Predictions of a model fitted to DFT for known or invented materials (not first-principles results):

compound & symmetry & system & theory & workfunction [eV] \\
\hline
Hf5Pd4P4(001) & I4/m, #87 & - & ML-DFT (r2SCAN) & 4.14 \\
Co2Ni5Pd & Pbam & (041) surface & ML-DFT (PBEsol) & 5.06 \\
Ir2SnCu(10-1) & P21, #4 & - & ML-r2SCAN+rVV10 & 4.83 \\
Sr2CuGa & Amm2 & (001) surface & ML-DFT (r2SCAN) & 2.30 \\